Values estimated by a neural network for known or invented materials

[ML-r2SCAN] AuMoGe₂ (Cmcm, #63): interband ε2 (0.75 eV) = 22.3